Surrogate-model predictions for known or invented materials.

compound  space group  case  method  remark  result
Ba₂IrV  Amm2, no. 38  -  ML-r2SCAN  -  compression modulus 25.1 GPa
Ga₂₂Ge₃₆S₄₂ glass (at.%)  -  -  ML-r²SCAN+D3  a learned potential made the glass  form. energy -0.30 eV atom⁻¹
Mn6SiC4  Cmcm  (010) surface  ML-RPBE  -  RPBE adsorption energy of CO -1.18 eV
Na4ZnPd  C2/c  (11-3) surface  ML-r2SCAN  -  E_vac − EF 2.68 eV
R3̄m KPrS₂(101̄4)/P3₁21 BiPO₄(0001) interface  -  -  ML-r²SCAN+rVV10 with HSE06 band edges  4f levels left out  valence band offset ΔEv (positive if lower in BiPO₄) 1.65 eV
amorphous HfO₂ with a PdHf overlayer  -  -  ML-r2SCAN  a learned potential made the glass; this method failed a lab check  effective gate work function φm,eff 3.60 eV
La₃BiTe₅Br₂  Cc, no. 9  -  ML-r²SCAN+rVV10  -  mh* 0.83 m_e
Mg₄Be₁₄PbSe₁₀S₉  I4̄, no. 82  -  ML-r2SCAN  -  electronic contribution to the dielectric constant from r2SCAN 5.53
Ti₂Pt₃Zn  C2/m, no. 12  -  ML-r2SCAN  -  formation energy from the elements -0.89 eV atom⁻¹
aluminum vanadate  Imma, no. 74  evaluated at temperature T = 300 K  ML-r2SCAN  -  κL (isotopically pure) 14.8 W/mK
TiCu/4H-SiC(0001̄) metal-semiconductor junction  -  -  ML-r²SCAN with HSE06 band edges  this method failed a lab check  n-type barrier height 1.04 eV
HfPd₅(201̄) slab  C2/m, no. 12  -  ML-r2SCAN  -  E_vac − EF 4.70 eV
P6₃mc CdS(112̄0)/I4̄2d CuGaSe₂(101) interface  -  -  ML-r²SCAN+rVV10 with HSE06 band edges  -  valence band offset ΔEv (positive if lower in CuGaSe₂) -1.12 eV
Ge₂FeCrO₅(120) slab  Pmc2₁, no. 26  -  ML-r2SCAN  -  H₂O adsorption energy (r2SCAN) -1.02 eV
FeGe/Si(111) metal-semiconductor junction  -  -  ML-r²SCAN with HSE06 band edges  this method failed a lab check  n-type barrier height 0.44 eV
P4₂/mnm RuO₂(100)/P4̄m2 AlGaAs₂(100) [zincblende (110)] stack  -  -  ML-r²SCAN+rVV10 with HSE06 band edges  this method failed a lab check  n-type barrier height 1.29 eV